These calculated values have been blurred a little, so none is exact

* monoclinic hafnium(IV) oxide (P21/c), complex formed by a Ba-on-Hf substitution and a Nb-on-Hf substitution: approximate HSE06 (remark: the host may rearrange around Ba_Hf–Nb_Hf(+2); a lower state of Ba_Hf–Nb_Hf(+2) may be missing; the host may rearrange around Ba_Hf(+1); a lower state of Ba_Hf(+1) may be missing) binding energy (positive if they attract) (Ba_Hf(+1) + Nb_Hf(+1) → Ba_Hf–Nb_Hf(+2)) 0.39 eV
* α-aluminum(III) oxide (R-3c), complex formed by a C-on-O substitution and an O-site vacancy: approximate HSE06 binding energy (positive if they attract) (C_O(-1) + v_O(0) → C_O–v_O(-1)) 0.94 eV
* c-elemental silicon, complex formed by Al at a substitutional site and interstitial Si: approximate HSE06 (remark: Al_Si–Si_i(+2) has rearranged away from the named sites) binding energy (positive if they attract) (Al_Si(-1) + Si_i(+2) + h⁺ → Al_Si–Si_i(+2)) 2.03 eV
* germanium-I, complex formed by B at a substitutional site and Bi at a substitutional site: approximate HSE06 binding energy (positive if they attract) (Fermi level at mid-gap) 0.35 eV
* 4H-carborundum (P63mc), complex formed by a C-on-Si antisite defect and a Sc-on-Si substitution: approximate HSE06 binding energy (positive if they attract) (C_Si(0) + Sc_Si(-1) → C_Si–Sc_Si(-1)) 0.05 eV
* BN (F-43m), C on B's site next to a vacancy of N: approximate HSE06 (remark: C_B–v_N can rearrange into a lower defect; v_N can rearrange into a lower defect) binding energy (positive if they attract) (C_B(+1) + v_N(0) → C_B–v_N(+1)) 2.02 eV
* wurtzite gallium mononitride, complex formed by a Mg-on-Ga substitution and a S-on-N substitution: approximate HSE06 binding energy (positive if they attract) (Mg_Ga(-1) + S_N(+1) → Mg_Ga–S_N(0)) 1.04 eV
* α-quartz silicon(IV) oxide, complex formed by a B-on-Si substitution and a P-on-Si substitution: approximate HSE06 binding energy (positive if they attract) (B_Si(-1) + P_Si(+1) → B_Si–P_Si(0)) 1.52 eV
* HfZrO4 (hafnium zirconate) (Pc), complex formed by a Mg-on-Hf substitution and a Si-on-Hf substitution, alloy in an ordered configuration: approximate HSE06 binding energy (positive if they attract) (Fermi level at mid-gap) 0.66 eV